Estimates, from a fitted model

For each compound: ML-estimated thermal conductivity κ [W/(m K)]; ML-estimated ΔH_f [eV/at.]; ML-estimated bulk modulus B [GPa]; ML-estimated Young's modulus [GPa]
HgBiCSeO2 = 0.78, -0.75, 40, 44
TlAu₀.₃₄Lu₀.₆₆F₄ = 0.75, -2.8, 55, 49
BaErAgTe₃ = 0.79, -1.4, 38, 52
Sn2Zn3O6 = 4.6, -1.7, 120, 110
Ga₂SiO₅ = 6.5, -2.6, 150, 200
CdSnSb₂ = 3.4, -0.05, 48, 48
Tb₂HgSe₄ = 1.1, -1.6, 61, 55
Eu₂AsI = 1.6, -1.7, 32, 50
Ag2Al2Se3S [C2] = 0.58, -0.77, 58, 51
LaSb2Zn2 = 6.3, -0.63, 59, 71
Ca3.7Ru0.3As3 = 1.4, -1.2, 53, 71
Mg₂Cd₄GaSbTe₉ = 0.8, -0.54, 31, 36
K₂BS₃ = 1.3, -1.1, 17, 19
Mn₀.₀₂Fe₁.₉₈O₃ = 10, -1.7, 210, 220
BaIn₂SnSe₆ = 0.52, -0.9, 31, 41
BeAl₁.₉₅Cr₀.₀₅O₄ = 24, -3.4, 240, 380